La2NiZn3Mg4 (P-4m2) by ML-r2SCAN → mean interband ε2 from 800 to 2500 nm 40
Mn7AlSn21Se37 (P-3, trigonal) by ML-r2SCAN+rVV10 → Poisson ratio 0.28
Mn2GeV2O9 (Cm, monoclinic) by ML-r2SCAN+U+rVV10 → predicted least direct gap 1.4 eV
BaHgO2 (P6_322, hexagonal) by ML-r2SCAN → universal anisotropy index 1.0
Y2FeIr3 (R-3m, rhombohedral) by ML-r2SCAN → states at Fermi level with spin-orbit coupling 0.57 per eV per atom
Pd3Ir3In2 (Pmmm) by ML-r2SCAN → transverse sound speed 2.2 km/s
amorphous K2O/P2O5-doped SiO2 (11.4 mol% K2O and 8.4 mol% P2O5) by ML-r2SCAN+rVV10 (remark: a learned potential made the glass) → mean bond length 1.98 Å
Cs2Cu2Ga (P4/mbm, tetragonal) by ML-r2SCAN → states at Fermi level 0.48 per eV per atom
V2S (P4/nmm, tetragonal) by ML-r2SCAN+rVV10 → absorption of a small sphere in water (400 to 700 nm) 13 μm²/μm³
NaNbO3 (R-3) by ML-r2SCAN → gap slope with pressure 8 meV/GPa
Ga3AsS3 (Cm, monoclinic) by ML-r2SCAN+rVV10 → Young's modulus 74 GPa
Sc6PtAg2 (R-3m) by ML-r2SCAN → states at the Fermi level 0.9 per eV per atom